Predictions of a model fitted to DFT for real and hypothetical materials

Within ML-HSE06 + spin-orbit coupling, ZnS0.5625Se0.4375/Hg0.4375Zn0.5625S on Zn0.8125Cd0.1875S(110) (remark: this method failed a lab check) is found to have a valence band step from Hg0.4375Zn0.5625S to ZnS0.5625Se0.4375 of -0.1 eV.
an In(101) coating on Li2SiO3(100) was studied in ML-r2SCAN+rVV10 (remark: this method failed a lab check), where its ideal work of separation equals 0.4 J m-2.
Within ML-r²SCAN, the (116) surface of tetragonal Mg5GeP2O4 (space group P-4m2, #115) is found to have a surface energy per unit area of 0.9 J m-2.
The (10-1) surface of Sc16Nb15O44(AsO4) (space group P-1) was studied in ML-r2SCAN+U, where its surface energy per unit area equals 1.3 J m-2.
The (110) surface of tetragonal intermetallic AlIr2Zn6 (space group P42/mnm, #136) was studied in ML-r²SCAN, where its WF equals 4.4 eV.
The (101) surface of tetragonal EuMn2F6 (europium manganese fluoride) (space group P42/mnm, #136) was studied in ML-r²SCAN, where its surface energy per unit area equals 0.5 J m-2.
A neutral Te vacancy in K2Ca2Al2Si3SnTe10 (space group Cmcm) (Te-rich) was studied in ML-r²SCAN, where its E_f equals 2.2 eV.
2L-NaNbI6 was studied in ML-r2SCAN+rVV10 (remark: this method failed a lab check), where its W_sep equals 0.23 J m-2.
Within ML-HSE06, monoclinic KGdON5 (space group C2, #5) is found to have a predicted energy band gap of 1.0 eV.
Within ML-r2SCAN+rVV10, amorphous Si48Cr40Na8P4 oxide (remark: a learned potential made the glass) is found to have an E-modulus of 51 GPa.
Within ML-r2SCAN and HSE06, trigonal BaRuIrO6 (barium ruthenium iridium oxide) (space group P312, #149) is found to have a static relative permittivity of 16.
Y4Cr2Te3P9O36 (space group P1) was studied in ML-HSE06, where its predicted energy band gap equals 3.2 eV.
hexagonal V2Co2Sn3Sb (vanadium cobalt tin antimonide) (space group P63/mmc, #194) was studied in ML-r²SCAN, where its ρ(300 K) equals 55 uOhm cm.
Within ML-r²SCAN, amorphous SiO2/HfO2 with a dipole layer of Bi oxide (remark: a learned potential made the glass; this method failed a lab check; the HfO2 is largely crystalline) is found to have a change in threshold voltage of -0.72 V.
Within ML-r2SCAN with HSE06 band edges, a substitutional O impurity at the Te site in orthorhombic ruthenium ditelluride (RuTe2) (space group Pnnm, #58) (defect formation energy minimized over growth conditions) (remark: further charges may be stable) is found to have a defect formation enthalpy with the Fermi energy at midgap of 2.9 eV.
Within ML-r2SCAN+rVV10, bilayer CdTe (remark: this method failed a lab check) is found to have a W_sep of 0.27 J m-2.
Mg4Al6O12Te (space group I-43m) was studied in ML-r²SCAN, where its static relative permittivity equals 6.3.
A native S interstitial in trigonal germanium disulphide (GeS2) (space group P-3m1, #164) was studied in ML-r2SCAN+rVV10 with HSE06 band edges (remark: further charges may be stable), where its donor level (+1/0) above Ev equals 0.8 eV.
Within ML-DD-r2SCANH with spin-orbit coupling, monoclinic CsSbO3 (space group C2/m, #12) is found to have a predicted energy band gap of 5.8 eV.
A native Sr interstitial in monoclinic BaSrGa2Se5 (barium strontium gallium selenide) (space group P21/c, #14) was studied in ML-r2SCAN+rVV10 with HSE06 band edges (remark: further charges may be stable), where its donor level (+1/0) above Ev equals 2.3 eV.
trigonal Li2MnSn3O8 (lithium manganese tin oxide) (space group P31c, #159) was studied in ML-r2SCAN+U, where its predicted energy band gap equals 1.1 eV.
Within ML-r²SCAN, Ba3SrLi8O8 (space group P4/n) is found to have a predicted energy band gap of 3.9 eV.
Within ML-r2SCAN with HSE06 band edges, N on Sb's site in MgTa2Ir3Sb3 (space group Cc) (remark: further charges may be stable) is found to have an acceptor level (0/-1) above Ev of 0.6 eV.
monolayer α-In2Se3 (tetrahedral In down) on an Au(110) electrode was studied in ML-r2SCAN+rVV10, where its work of separation without relaxation equals 0.6 J m-2.